Machine-learning estimates, not calculations

At the ML-estimated r²SCAN+rVV10 level, a film of Al(111) on YB$_{12}$(110) shows a work of separation of 2.48 J/m².
At the ML-estimated r²SCAN+rVV10 level, the Cr(110)–Al$_{2}$SiO$_{5}$(101) (andalusite type) interface (remark: this method failed a lab check: a work of adhesion's change between two substrates) shows a work of separation of 1.63 J/m².
According to ML-estimated r²SCAN+rVV10, Fm-3m ErSb(100) on Fm-3m NaF(100) (remark: this method failed a lab check: work of separation) has a work of separation of 0.38 J/m².
According to ML-estimated r²SCAN+rVV10, Fd-3m MgCu2(100) on I4/mmm Sr4As2O(001) (remark: this method failed a lab check: work of separation) has a work of separation of 1.85 J/m².